# Approximate values from a learned model for known or invented materials

| Formula | Symmetry | Case | Functional | Remark | Result |
|---|---|---|---|---|---|
| CaZnSbH | P4/nmm | - | ML-r2SCAN | - | electronic dielectric permittivity ε_el (r2SCAN meta-GGA) 10.8 |
| Fe2NpI2Br4 | P-1 | - | ML-HSE06 | - | predicted VBM–CBM gap 2.27 eV |
| alpha-cobalt(II) orthosilicate | - | silicon-on-cobalt antisite, at the chemical potential limit most favorable to the defect | ML-r²SCAN with HSE06 band edges | further charges may be stable | energy of defect formation with the Fermi level at the gap centre 3.48 eV |
| amorphous Si66Hf25Al9 oxide | - | - | ML-r²SCAN with HSE06's shift | a learned potential made the glass; this method failed a lab check | predicted Tauc gap 6.27 eV |
| orthorhombic Gd3NbO7(100) with a rutile-type IrO2(100) overlayer | - | - | ML-r²SCAN+rVV10 with HSE06 band edges | this method failed a lab check; 4f levels left out | electron Schottky barrier 2.09 eV |
| Ba9Co2Te3P3S3 | Cm | - | ML-r2SCAN | - | shear modulus 21.5 GPa |
| cubic Cu3NbSe4(100) with a trigonal Ta2C(10-10) overlayer | - | - | ML-r²SCAN+rVV10 with HSE06 band edges | this method failed a lab check | electron Schottky barrier 0.85 eV |
| CsCo3 | C2/m | - | ML-r²SCAN+rVV10 | - | ΔE_f 0.26 eV/atom |
| Ti3Co20B6 | Fm-3m | - | ML-PBEsol | - | bulk modulus B_0 266 GPa |
| Au2(O2)F6 | P2_1 | (001) facet, from the bulk band edges | ML-r2SCAN | - | E_vac − E_VBM 8.78 eV |
| film of Ni3Sb on AlGaAs2(001) | - | - | ML-r²SCAN with HSE06 band edges | this method failed a lab check | electron Schottky barrier 0.94 eV |
| NaSc3S4 | P6_3mc | (10-10) facet | ML-r²SCAN+rVV10 | - | γ_surf 0.91 J/m² |
| Sr7Mn(AlO3)6 | R-3 | - | ML-r²SCAN+U and HSE06 | - | ε_s 12.0 |
| amorphous Si70Co30 oxynitride with 13% N | - | - | ML-r²SCAN+rVV10 | a learned potential made the glass | Young's modulus of elasticity 83 GPa |
| zirconium (Zr) | P6_3/mmc | dilute V dopant | ML-r2SCAN | - | heat of solution with respect to the pure elemental solute 0.63 eV |
| C12H9I3N2Zn | P-1 | - | ML-r²SCAN+rVV10 | - | m_h* 4.0 m_0 |
| cubic Ir(100)/4H SiC(11-20) stack | - | - | ML-r²SCAN+rVV10 | this method failed a lab check | work of separation W_sep 4.68 J/m² |
| ordered Mg0.2Cd0.8Te | P3m1 | - | ML-HSE06 | - | ε_inf 6.43 |
| La3NbO | P4/mmm | - | ML-r2SCAN | - | free-carrier plasma frequency 3.71 eV |
| Mg3W | Fm-3m | (110) facet | ML-PBEsol | - | γ_surf 1.03 J/m² |
| In5Ag2BSe10 | P-1 | - | ML-r²SCAN+rVV10 | - | electron band mass 0.161 m_0 |
| a-HfSiO4 covered by crystalline Zr3Mo, with 7 interfacial O atoms per nm² | - | - | ML-r2SCAN | a learned potential made the glass | work of separation W_sep without relaxation 2.08 J/m² |
| ordered Ga0.2Al0.8Sb | Imm2 | silicon on the gallium site, at the chemical potential limit most favorable to the defect | ML-r²SCAN+rVV10 with HSE06 band edges | further charges may be stable | energy of defect formation with the Fermi level at the gap centre 0.82 eV |
| amorphous Fe59Ga21Co15Si5 | - | - | ML-r2SCAN | a learned potential made the glass | formation energy -0.01 eV/atom |
| SrIr3Ga2 | P6/mmm | - | ML-r2SCAN | - | free-carrier plasma frequency 5.40 eV |
| In0.8125Ga0.1875As0.6875Sb0.3125/In0.4375Al0.5625Sb on InAs0.4375Sb0.5625(001) | - | - | ML-HSE06 with spin–orbit coupling | this method failed a lab check | valence-band edge of the first layer above that of the second layer 0.08 eV |
| Ac5Bi5B2Se4S4 | Cmc21 | (010) surface | ML-r2SCAN | - | workfunction 4.01 eV |
| ordered CdSe0.5S0.5 | P-4m2 | cadmium-site vacancy | ML-HSE06 | further charges may be stable | (0/−) charge transition level above the VBM 0.89 eV |
| Sc2InSn2 | P4/mbm | - | ML-r2SCAN | - | shear modulus 23.6 GPa |
| Al8O21 | P-1 | (012) surface | ML-RPBE | - | RPBE adsorption energy of OH 0.77 eV |
| Y2SnSe2 | P4/nmm | - | ML-r2SCAN | - | shear modulus 38.3 GPa |
| GaAl3N4 | Pm | Mg on Ga's site | ML-r²SCAN with HSE06 band edges | further charges may be stable | (0/−) charge transition level above the VBM 0.92 eV |